Neural-network predictions for known or invented materials (not simulated directly)

With ML-r²SCAN, we obtain for MgSr2N2 (P42/m) a hole mass of 2.18 m₀.
With ML-r²SCAN, we obtain for triclinic Na₂PtCr₂O₈ (P1̄, no. 2) a hole mass of 2.86 m₀.
Calculations on Sc3Ta3S5O11 (P4/nmm) with ML-r²SCAN+rVV10 yield a hole mass of 1.10 m₀.
Calculations on orthorhombic ZrMgLi₂O₄ (Imm2, no. 44) with ML-r²SCAN+rVV10 yield a hole mass of 1.81 m₀.
Calculations on trigonal Pu₂TlO₆ (P312, no. 149) with ML-r²SCAN+U yield a hole mass of 4.2 m₀.
Calculations on Si9H15C9NO2 (P1) with ML-r²SCAN+rVV10 yield a hole mass of 4.4 m₀.
Calculations on cubic PbCoV (F4̄3m, no. 216) with ML-r²SCAN yield a hole mass of 1.39 m₀.
Calculations on orthorhombic NiCdF₄ (Cmmm, no. 65) with ML-r²SCAN yield a hole mass of 3.5 m₀.
Calculations on LiAl8Si9Sb7As4 (P21) with ML-r²SCAN+rVV10 yield a hole mass of 0.53 m₀.
Calculations on CsSc(CO3)2 (C2/c) with ML-r²SCAN yield a hole mass of 4.6 m₀.
Calculations on BaNa2OsF8 (P2/m) with ML-r²SCAN yield a hole mass of 25.1 m₀.
Calculations on monoclinic AgC₆O₂N₂H₅S (P2₁/c, no. 14) with ML-r²SCAN yield a hole mass of 4.8 m₀.
Calculations on orthorhombic PbKBrF₂ (Cmcm, no. 63) with ML-r²SCAN yield a hole mass of 2.83 m₀.
Calculations on rhombohedral BiAc₃Se₃ (R3c, no. 161) with ML-r²SCAN yield a hole mass of 0.60 m₀.
With ML-r²SCAN, we obtain for cubic Ga₅Sc₃Ca₃O₁₅ (Ia3̄d, no. 230) a hole mass of 4.2 m₀.
Calculations on orthorhombic Ag₂CsI₃ (Cmcm, no. 63) with ML-r²SCAN yield a hole mass of 1.38 m₀.
With ML-r²SCAN+rVV10, we obtain for monoclinic InTl₃S₃ (C2/m, no. 12) a hole mass of 0.61 m₀.
Calculations on trigonal ThBaS₄ (P3c1, no. 158) with ML-r²SCAN, averaged at 300 K, over all directions yield a ⟨m_h*⟩ of 1.62 m₀.
With ML-r²SCAN+rVV10, we obtain for monoclinic SnNbK₃Se₄ (C2/m, no. 12) a hole mass of 1.59 m₀.
With ML-r²SCAN+U+rVV10, we obtain for hexagonal VInI₃ (P6₃/mmc, no. 194) a hole mass of 2.85 m₀.
Calculations on HoLuF6 (Fm-3m) with ML-r²SCAN yield a hole mass of 3.8 m₀.
With ML-r²SCAN+U, we obtain for monoclinic MgK₂Cl₂F₂ (C2/m, no. 12) a hole mass of 4.2 m₀.
With ML-r²SCAN+U, we obtain for HCoO3 (R-3) a hole mass of 4.6 m₀.
With ML-r²SCAN+rVV10, we obtain for trigonal ZrPdS₂ (P3m1, no. 156) a hole mass of 0.72 m₀.
With ML-r²SCAN, we obtain for K2Bi9Sb3F20 (Pbcm) a hole mass of 1.06 m₀.
With ML-r²SCAN, we obtain for Pr2SiBi2CO10 (Pnma) a hole mass of 3.06 m₀.
With ML-r²SCAN+U+rVV10, we obtain for triclinic V(C₄O₄)(OH)·3H₂O (P1̄, no. 2) a hole mass of 8.2 m₀.
With ML-r²SCAN, we obtain for trigonal CrP₃O₉ (P3̄m1, no. 164) a hole mass of 9.6 m₀.
With ML-r²SCAN, we obtain for orthorhombic K₂BC₃N₃ (Fdd2, no. 43) a hole mass of 3.9 m₀.
Calculations on monoclinic C₇H₇LiO₄ (P2₁/c, no. 14) with ML-r²SCAN+rVV10 yield a hole mass of 7.9 m₀.
Calculations on monoclinic InMnNaCl₄ (P2₁/m, no. 11) with ML-r²SCAN+U+rVV10 yield a hole mass of 1.80 m₀.
With ML-r²SCAN+rVV10, we obtain for Fr5PbO6 (Pnnm) a hole mass of 6.5 m₀.